Estimated by a model fitted to DFT

{"compound": "C49 ZrSi2(001) grown on orthorhombic AlGaN2(100) [wurtzite (11-20)]", "method": "estimated r2SCAN+rVV10", "remark": "this method failed a lab check: work of separation", "work of separation per unit area [J/m²]": 2.24}
{"compound": "matlockite-type PbBrF(001) grown on cubic CdSe(110)", "method": "estimated r2SCAN+rVV10", "work of separation per unit area [J/m²]": 0.32}
{"compound": "Fm-3m Ag(111) on P21 HfZrO4(102) [ferroelectric hafnia (210)]", "method": "estimated r2SCAN+rVV10", "remark": "this method failed a lab check: work of separation", "work of separation per unit area [J/m²]": 0.88}
{"compound": "hexagonal ZrB2(10-11) grown on cubic LuNiSb(110)", "method": "estimated r2SCAN+rVV10", "remark": "this method failed a lab check: work of separation", "work of separation per unit area [J/m²]": 2.51}
{"compound": "monoclinic TaSe3(10-1) grown on pyrochlore Bi2Ru2O7(111)", "method": "estimated r2SCAN+rVV10", "work of separation per unit area [J/m²]": 0.59}
{"compound": "cubic La(100) grown on hexagonal ScB2(0001)", "method": "estimated r2SCAN+rVV10", "work of separation per unit area [J/m²]": 4.32}
{"compound": "tetragonal HfO2(101) grown on cubic PrN(100)", "method": "estimated r2SCAN+rVV10", "work of separation per unit area [J/m²]": 1.01}
{"compound": "cubic CdTe(100) grown on cubic antiperovskite Ca3PN(100)", "method": "estimated r2SCAN+rVV10", "work of separation per unit area [J/m²]": 1.1}
{"compound": "β′-TaRu(110) grown on cubic Li2AgSb(100)", "method": "estimated r2SCAN+rVV10", "remark": "this method failed a lab check: work of separation", "work of separation per unit area [J/m²]": 2.1}
{"compound": "cubic TaN(100) grown on hexagonal Ta4AlC3(0001)", "method": "estimated r2SCAN+rVV10", "work of separation per unit area [J/m²]": 3.8}
{"compound": "tetragonal YB4(001) grown on hexagonal Sr(10-10)", "method": "estimated r2SCAN+rVV10", "work of separation per unit area [J/m²]": 3.35}
{"compound": "body-centered tetragonal In(101) grown on pyrite-type PdAs2(111)", "method": "estimated r2SCAN+rVV10", "work of separation per unit area [J/m²]": 1.69}
{"compound": "bcc V(100) grown on rhombohedral CdCN2(11-20)", "method": "estimated r2SCAN+rVV10", "remark": "this method failed a lab check: work of separation", "work of separation per unit area [J/m²]": 2.37}
{"compound": "Fm-3m ThGe(100) on Fd-3m C(111)", "method": "estimated r2SCAN+rVV10", "remark": "this method failed a lab check: work of separation", "work of separation per unit area [J/m²]": 3.88}
{"compound": "hexagonal LaCu2(10-11) grown on tetragonal YB4(110)", "method": "estimated r2SCAN+rVV10", "work of separation per unit area [J/m²]": 3.22}
{"compound": "orthorhombic SrNbO3(010) grown on α-Ge3N4(10-10)", "method": "estimated r2SCAN+rVV10", "remark": "this method failed a lab check: work of separation", "work of separation per unit area [J/m²]": 2.66}
{"compound": "P-3m1 Sm2O2S(0001) on P-3m1 MgBr2(0001)", "method": "estimated r2SCAN+rVV10", "work of separation per unit area [J/m²]": 0.36}
{"compound": "bcc Li(100) grown on hexagonal Pt2B(0001)", "method": "estimated r2SCAN+rVV10", "work of separation per unit area [J/m²]": 2.9}
{"compound": "hexagonal Co(0001) grown on trigonal CaMg2As2(10-11)", "method": "estimated r2SCAN+rVV10", "remark": "this method failed a lab check: work of separation", "work of separation per unit area [J/m²]": 1.25}
{"compound": "rhombohedral Ba2PCl(0001) grown on cubic CdTe(111)A", "method": "estimated r2SCAN+rVV10", "work of separation per unit area [J/m²]": 0.57}
{"compound": "half-Heusler LiAlSi(110) grown on orthorhombic CaCl2(010)", "method": "estimated r2SCAN+rVV10", "work of separation per unit area [J/m²]": 0.92}
{"compound": "R-3m Ti8C5(01-12) on Pm-3m ScPd3(100)", "method": "estimated r2SCAN+rVV10", "work of separation per unit area [J/m²]": 3.26}
{"compound": "GaSe(0001) (P6_3/mmc) grown on tetragonal RbAgO(110)", "method": "estimated r2SCAN+rVV10", "work of separation per unit area [J/m²]": 0.29}
{"compound": "hexagonal NiSb(10-11) grown on hexagonal MoS2(0001)", "method": "estimated r2SCAN+rVV10", "remark": "this method failed a lab check: work of separation", "work of separation per unit area [J/m²]": 1.01}
{"compound": "film of Pt3Sn(111) on B-ended aluminium diboride-structured ScB2(11−21)", "method": "estimated r2SCAN+rVV10", "remark": "this method has passed no lab check, and failed one on pairs that react", "interface separation energy [J/m²]": 3.8}
{"compound": "Sr(001) on InTaO4(010) (wolframite structure)", "method": "estimated r2SCAN+rVV10", "remark": "this method failed a lab check: a work of adhesion's change between two substrates", "interface separation energy [J/m²]": 2.23}
{"compound": "cubic V3Si(100) grown on tetragonal Ba4Sb2O(001)", "method": "estimated r2SCAN+rVV10", "remark": "this method failed a lab check: work of separation", "work of separation per unit area [J/m²]": 1.33}
{"compound": "cubic NiAl(111) grown on tetragonal Sr4P2O(001)", "method": "estimated r2SCAN+rVV10", "remark": "this method failed a lab check: work of separation", "work of separation per unit area [J/m²]": 1.8}
{"compound": "NaTl-type LiGa(111) grown on monoclinic MoO2(10-1)", "method": "estimated r2SCAN+rVV10", "work of separation per unit area [J/m²]": 1.45}
{"compound": "cubic CoSi(110) grown on hexagonal Ti5Si3(10-10)", "method": "estimated r2SCAN+rVV10", "work of separation per unit area [J/m²]": 4.13}
{"compound": "rhombohedral Sr2NBr(10-14) grown on tetragonal Sm2O2Te(103)", "method": "estimated r2SCAN+rVV10", "work of separation per unit area [J/m²]": 0.99}
{"compound": "TaN(10-10) (P-62m) grown on fluorite-type PtIn2(111)", "method": "estimated r2SCAN+rVV10", "work of separation per unit area [J/m²]": 2.36}